Predictions of a model fitted to DFT for known or invented materials

[ML-HSE06 with spin–orbit coupling] In0.3125Al0.3125Ga0.375Sb–GaSb heterointerface, strained to InAs (001) (remark: this method failed a lab check): conduction band offset ΔEc (positive if lower in In0.3125Al0.3125Ga0.375Sb) = -0.19 eV
[ML-HSE06 with spin–orbit coupling] MgSeTe (12.5% Te)–AlAsSb (50% Sb) heterointerface, strained to InAs (001) (remark: this method failed a lab check): conduction band offset ΔEc (positive if lower in MgSe0.875Te0.125) = -0.05 eV
[ML-HSE06 with spin–orbit coupling] InGaAs (62.5% In)–GaSb heterointerface, strained to GaSb (110) (remark: this method failed a lab check): conduction band offset ΔEc (positive if lower in In0.625Ga0.375As) = 1.03 eV
[ML-HSE06 with spin–orbit coupling] CdTe–Cd0.3125Mg0.6875S0.125Te0.875 heterointerface, strained to GaSb (001) (remark: this method failed a lab check): conduction band offset ΔEc (positive if lower in CdTe) = 0.47 eV